These calculated values have been blurred a little, so none is exact

When tin hopping between interstitial positions in Ge (q=+2) is calculated with approximate r2SCAN, the migration barrier (in all three dimensions) is 1.16 eV. When vacancy-assisted diffusion of substitutional chlorine on oxygen sites in LaAlO3 in #167 (rhombohedral, q=+3) is calculated with approximate r2SCAN (remark: The guest and the vacancy have formal charges of one sign, so they may repel, and be kept together only by the definition), the migration barrier (in all three dimensions) is 1.03 eV. When P migration by the interstitial mechanism in SiC in P63mc (4H, charge -1) is calculated with approximate r2SCAN, the migration barrier (within the (0 0 1) plane) is 1.29 eV. We ran approximate r2SCAN on chromium hopping between interstitial positions in AlAs (q=+1, unpaired electrons: 5) and found that its migration barrier (in all three dimensions) is 0.71 eV. We ran approximate HSE06 on potassium hopping between interstitial positions in ZnS in #216 (zinc-blende, q=+1) (remark: The lowest form's or the saddle's largest moves, in the smaller cell and then in HSE06, add up to over 0.8 Å, so HSE06's value is less sure) and found that its migration barrier (in all three dimensions) is 0.95 eV. When H migration by the interstitial mechanism in ZrSiO4 in I41/amd (zircon-type, charge +1) is calculated with approximate r2SCAN, the migration barrier (along [0 0 1]) is 0.36 eV. We ran approximate HSE06 on La migration by the interstitial mechanism in BN in F-43m (zinc-blende, charge +3) (remark: In r2SCAN a form with the displaced host atom further from the guest, or the host further rearranged, lies up to 1.0 eV below the lowest compact form) and found that its migration barrier (in all three dimensions) is 4.09 eV. When Cr migration by the interstitial mechanism in MgO in Fm-3m (rock-salt, charge +3, unpaired electrons: 3) is calculated with approximate r2SCAN (remark: 1 of the search's elastic bands or relaxations gave no result, which could hide a lower path; In r2SCAN a form with the displaced host atom further from the guest, or the host further rearranged, lies up to 0.8 eV below the lowest compact form), the migration barrier (in all three dimensions) is 1.39 eV. We ran approximate r2SCAN on Al migration by the interstitial mechanism in HfO2 in Pca21 (polar orthorhombic, charge +3) (remark: 1 of the search's elastic bands or relaxations gave no result, which could hide a lower path) and found that its migration barrier (along [0 0 1]) is 2.15 eV.